A fitted model's guesses for real and hypothetical materials (not simulated directly).

orthorhombic HfCu₂Ge(1 1 9) surface [Amm2] | ML-DFT (r2SCAN) | surface energy: 1.62 J/m²
cubic HfWZn₂ [Fm-3m] | ML-r²SCAN, from the Fermi surface | mean plasma frequency: 3.72 eV
(Ta₂O₅)₀.₂₄₂(ZrO₂)₀.₃₈₅(BaO)₀.₁₉₉(GeO₂)₀.₁₇₄ glass | ML-r²SCAN+rVV10 (remark: a learned potential made the glass) | density: 6.28 g/cm³
Ge₁₂Si₇Te₂₁S₆₀ glass | ML-DFT (r2SCAN) (remark: a learned potential made the glass) | static dielectric constant: 9.1
PbTi₀.₂₅Zr₀.₇₅O₃/PbHfO₃ interface grown on BaSnO₃(001) | an ML model of a dielectric-dependent hybrid with spin–orbit coupling (remark: this method failed a lab check) | electron barrier from the first layer into the second: 0.17 eV
ZrCu₅ on an AlN(10-10) substrate | ML-r²SCAN with HSE06 band edges (remark: this method failed a lab check) | electron barrier: 2.50 eV
(SiO₂)₀.₅₇(SrO)₀.₄₃ glass | ML-r²SCAN with HSE06's shift (remark: a learned potential made the glass; this method failed a lab check) | predicted Tauc gap: 6.05 eV
Al₀.₉₃₇₅Ga₀.₀₆₂₅P₀.₇₅Sb₀.₂₅/Al₀.₂₅Ga₀.₇₅As₀.₆₂₅P₀.₃₇₅ interface grown on GaP(001) | ML-HSE06 with spin–orbit coupling (remark: this method failed a lab check) | hole barrier from the first layer into the second: 0.08 eV